Surrogate-model predictions

BaNiO3 (10-10) with a FePd (101) overlayer; ML-predicted r2SCAN+rVV10 (remark: this method failed a lab check: work of separation); separation work: 1.3 J m-2
stannite-type Cu$_{2}$CdSnTe$_{4}$(101) with a WC-type ZrTe(10$\bar{1}$0) overlayer; ML-predicted r2SCAN+rVV10 (remark: this method failed a lab check: work of separation); separation work: 0.3 J m-2
F-43m AlAs(100) on P4mm BaTiO3(100); ML-predicted r2SCAN+rVV10; separation work: 1.8 J m-2
orthorhombic CsCuO(010) with an orthorhombic CuSbS$_{2}$(001) overlayer; ML-predicted r2SCAN+rVV10; separation work: 0.5 J m-2
cubic SiC$_{2}$N$_{4}$(111) with a cubic YIr$_{2}$(111) overlayer; ML-predicted r2SCAN+rVV10 (remark: this method failed a lab check: work of separation); separation work: 2 J m-2
P42/mnm IrO2(100) on Fm-3m VN(100); ML-predicted r2SCAN+rVV10; separation work: 2.4 J m-2
I4/mcm Hf2Si(001) on Fd-3m ZrW2(111); ML-predicted r2SCAN+rVV10; separation work: 4.7 J m-2
Pb(111) coating on brookite-structured TiO$_{2}$(001); ML-predicted r2SCAN+rVV10 (remark: this method failed a lab check: a work of adhesion's change between two substrates); ideal work of separation (W$_{sep}$): 0.5 J m-2